Estimates from a network trained on simulations:

| Crystal | Theory | Interface energy E_int [J/m^2] |
|---|---|---|
| La3In/N-terminated diamond(001) stack | ML-r²SCAN | 1.08 |
| Rh2P/AlGaN2(000-1) stack | ML-r²SCAN | 2.36 |
| Sr5Si3/ZnTe(110) stack | ML-r²SCAN | -1.25 |
| VSb2/AlN(0001) stack | ML-r²SCAN | 2.01 |